## Ir(001) deposited on Sr2TiO4(001)
ML-r²SCAN+rVV10 results
remark: this method failed a lab check
work of separation (WoS): 1.46 J m⁻²

## Ir(111) deposited on B-terminated W2B(001)
ML-r²SCAN+rVV10 results
remark: this method failed a lab check
work of separation (WoS): 4.94 J m⁻²

## K(110) deposited on TaB(111)
ML-r²SCAN+rVV10 results
remark: this method failed a lab check
work of separation (WoS): 1.08 J m⁻²

## CuZn(110) deposited on N-terminated Ta2N(0001)
ML-r²SCAN+rVV10 results
remark: this method failed a lab check
work of separation (WoS): 1.69 J m⁻²

## CoAl(110) deposited on Si-terminated W5Si3(110)
ML-r²SCAN+rVV10 results
remark: this method failed a lab check
work of separation (WoS): 3.46 J m⁻²

## In(101) on MgGa2O4(001) (spinel structure)
ML-r²SCAN+rVV10 results
remark: this method failed a lab check
work of separation (WoS): 0.51 J m⁻²

## CoAl(110) on GeO2(0001) (quartz structure)
ML-r²SCAN+rVV10 results
remark: this method failed a lab check
work of separation (WoS): 0.43 J m⁻²

## Sb(0001) deposited on ReB2(11−20)
ML-r²SCAN+rVV10 results
remark: this method failed a lab check
work of separation (WoS): 1.78 J m⁻²

## Hf(0001) deposited on TiSi-terminated Ti5Si3(0001)
ML-r²SCAN+rVV10 results
remark: this method failed a lab check
work of separation (WoS): 3.86 J m⁻²

## Tl(0001) on Pt2Si(100) (ThH2 structure)
ML-r²SCAN+rVV10 results
remark: this method failed a lab check
work of separation (WoS): 1.78 J m⁻²

## Pt3Sn(111) deposited on MoB2(10−14)
ML-r²SCAN+rVV10 results
remark: this method failed a lab check
work of separation (WoS): 3.27 J m⁻²

## CuAu(101) on GaN(11−20) (wurtzite structure)
ML-r²SCAN+rVV10 results
remark: this method failed a lab check
work of separation (WoS): 1.59 J m⁻²

## Os(0001) deposited on TaSi2(0001)
ML-r²SCAN+rVV10 results
remark: this method failed a lab check
work of separation (WoS): 5.53 J m⁻²

## Pt3Sn(111) on LiCl(001) (rock salt structure)
ML-r²SCAN+rVV10 results
remark: this method failed a lab check
work of separation (WoS): 0.41 J m⁻²

## K(110) on YSi(111) (CrB structure)
ML-r²SCAN+rVV10 results
remark: this method failed a lab check
work of separation (WoS): 0.67 J m⁻²

## TiN(001) deposited on CaZrO3(001)
ML-r²SCAN+rVV10 results
remark: this method failed a lab check
work of separation (WoS): 1.39 J m⁻²

## Ni(001) deposited on RuB2(110)
ML-r²SCAN+rVV10 results
remark: this method failed a lab check
work of separation (WoS): 4.60 J m⁻²

## Al3Sc(111) deposited on Ti-terminated TiB2(0001)
ML-r²SCAN+rVV10 results
remark: this method failed a lab check
work of separation (WoS): 3.89 J m⁻²

## Ta(110) deposited on Bi2O3(010)
ML-r²SCAN+rVV10 results
remark: this method failed a lab check
work of separation (WoS): 3.09 J m⁻²

## Ag(111) deposited on ReB2(10−10)
ML-r²SCAN+rVV10 results
remark: this method failed a lab check
work of separation (WoS): 2.74 J m⁻²

## Tl(0001) deposited on Al2SiO5(001)
ML-r²SCAN+rVV10 results
remark: this method failed a lab check
work of separation (WoS): 0.55 J m⁻²

## Re(0001) deposited on Ti-terminated Ti5Si3(10−11)
ML-r²SCAN+rVV10 results
remark: this method failed a lab check
work of separation (WoS): 4.38 J m⁻²

## Cd(0001) deposited on TiO2-terminated BaTiO3(001)
ML-r²SCAN+rVV10 results
remark: this method failed a lab check
work of separation (WoS): 0.73 J m⁻²

## Sr(001) on Pt-ended PtCoO2(0001) (delafossite structure)
ML-r²SCAN+rVV10 results
remark: this method failed a lab check
work of separation (WoS): 3.58 J m⁻²